# A fitted model's guesses for possibly hypothetical materials

ML-HSE06 + spin-orbit coupling predicts that the junction between ZnxCd1−xSe (x = 0.6875) and ZnxCd1−xSe (x = 0.8125), strained to InP (001) (remark: this method failed a lab check) has a conduction band discontinuity ΔEc (positive if higher in Zn0.8125Cd0.1875Se) of 0.1 eV.
ML-r2SCAN gives amorphous MgSiAlPOx (Mg:Si:Al:P = 47:30:12:11) (remark: a learned potential made the glass) a static dielectric constant of 7.1.
ML-r2SCAN predicts that Ba3Ni deposited on HfSiO4, interfacial oxygen 7 nm⁻² (remark: a learned potential made the glass; this method failed a lab check) has an effective workfunction Φ_eff of 3.6 eV.
ML-r2SCAN predicts that orthorhombic H6 K1 N4 O4 P1 Si2 in #43 has a high-frequency dielectric constant ε∞ (r2SCAN) of 2.5.
ML-r2SCAN gives Ga and Ir on each other's sites in LaIrGa in Pnma (charge: 0) a formation energy of a close antisite pair of 1.0 eV.
ML-r2SCAN predicts that orthorhombic Au6 Rb21 S3 Sc2 Tm1 in #69 has a heat of formation of -0.5 eV atom⁻¹.
ML-r2SCAN gives a (121)-oriented surface of orthorhombic phosphorus monoxide in #59 a surface energy of 0.1 J m⁻².
ML-r²SCAN+rVV10 predicts that amorphous Co–Ge–Te–Se (15 at.% Co, 19 at.% Ge, 28 at.% Te and 38 at.% Se) (remark: a learned potential made the glass) has a density ρ of 5.0 g cm⁻³.
ML-r²SCAN+rVV10 gives orthorhombic Ba1 Sc2 Te4 in #63 an effective mass of holes of 0.5 m_0.
ML-r²SCAN+rVV10 with HSE06 band edges predicts that monolayer ZrNCl on Ag(110) (remark: this method failed a lab check) has an Ec − EF at the interface of 0.1 eV.
ML-r²SCAN+rVV10 with HSE06 band edges gives a rhombohedral Bi(0001) contact to tetragonal InGaP2(001) [zincblende (100)] (remark: this method failed a lab check) an Ec − EF at the interface of 1.2 eV.
ML-r²SCAN+rVV10 with HSE06 band edges predicts that the Td-MoTe2/single-layer MoSSe (Se side down) junction (remark: this method failed a lab check) has an Ec − EF at the interface of 1.1 eV.